# Estimates from a network trained on simulations for materials that may not exist (not calculations)

CdAl2SeS3 (space group P1)
functional: ML-r2SCAN
cohesive energy: 3.9 eV atom⁻¹

Ge15H18OsNO (space group P-1)
functional: ML-r²SCAN+rVV10 shifted to the HSE06 gap
zero-frequency electronic refractive index: 2.5